Crystal & Symmetry & Case & Method & Remark & Result \\
\hline
ZrO2 covered by largely disordered AlZr & - & - & ML-r2SCAN & a learned potential made the glass; this method failed a lab check & effective work function (EWF) 3.7 eV \\
BaAg2S2 & I41/amd & - & ML-HSE06 & - & electronic contribution to the dielectric constant 5.1 \\
GaO4ScZn & No. 160 & Sc–Zn antisite pair, charge: 0 & ML-r2SCAN & - & formation energy of a close antisite pair 0.1 eV \\
V3Ti on amorphous Al2O3 with 2 O/nm² between them & - & - & ML-r2SCAN & a learned potential made the glass & unrelaxed W_sep 3.1 J/m2 \\
amorphous Hf62Al27Ti11 oxide & - & - & ML-r2SCAN+rVV10 & a learned potential made the glass & volumetric mass density 7.6 g/cm^3 \\
ZrNi3 on top of O-terminated diamond(001) & - & - & ML-r2SCAN & - & γ_int -3.3 J/m2 \\
O8P2Pb3 & No. 15 & - & ML-r2SCAN & without LO-TO splitting & highest optical phonon frequency at Γ 1084 cm⁻¹ \\
bilayer SrAlCl4 & - & - & ML-r2SCAN+rVV10 & this method failed a lab check & ideal work of separation 0.20 J/m2 \\